Surrogate-model predictions

[estimated r2SCAN+rVV10] film of Ti(0001) on NaBr(110) (remark: this method failed a lab check: work of separation): ideal work of separation = 0.79 J/m^2
[estimated r2SCAN+rVV10] Ta-terminated TaB2(0001) (aluminium diboride type) with a Ni(001) overlayer (remark: this method has passed no lab check, and failed one on pairs that react): ideal work of separation = 5.43 J/m^2
[estimated r2SCAN+rVV10] film of BAs(100) on YPtSb(100): ideal work of separation = 1.75 J/m^2
[estimated r2SCAN+rVV10] film of PdCoO2(01-15) on PaAs(100): ideal work of separation = 3.44 J/m^2
[estimated r2SCAN+rVV10] film of Ag2F(10-10) on CoPt(100): ideal work of separation = 2.17 J/m^2
[estimated r2SCAN+rVV10] Cmcm SrSn(001) on Fm-3m ZrN(100): ideal work of separation = 1.14 J/m^2
[estimated r2SCAN+rVV10] film of NiAl(110) on Cr2AlC(10-10): ideal work of separation = 2.36 J/m^2
[estimated r2SCAN+rVV10] film of SrCO3(100) on AlPO4(0001): ideal work of separation = 1.37 J/m^2
[estimated r2SCAN+rVV10] P42/mnm RuO2(100) on C2221 Y3TaO7(100) (remark: this method failed a lab check: work of separation): ideal work of separation = 1.14 J/m^2
[estimated r2SCAN+rVV10] film of Na(100) on CoGe(110): ideal work of separation = 1.52 J/m^2
[estimated r2SCAN+rVV10] Fm-3m Co2FeAl(110) on Fm-3m Rb2O(111) (remark: this method failed a lab check: work of separation): ideal work of separation = 0.61 J/m^2
[estimated r2SCAN+rVV10] film of TbZn(100) on ScGe(010): ideal work of separation = 2.2 J/m^2
[estimated r2SCAN+rVV10] film of Rb2CaH4(001) on GaSb(110): ideal work of separation = 0.27 J/m^2
[estimated r2SCAN+rVV10] Al3Sc(111) on TiO2(110) (brookite structure) (remark: this method failed a lab check: a work of adhesion's change between two substrates): ideal work of separation = 1.6 J/m^2
[estimated r2SCAN+rVV10] film of Tl(10-10) on Hf3Si2(100): ideal work of separation = 1.91 J/m^2
[estimated r2SCAN+rVV10] film of Rb2PtCl6(100) on K2PtCl6(100): ideal work of separation = 0.22 J/m^2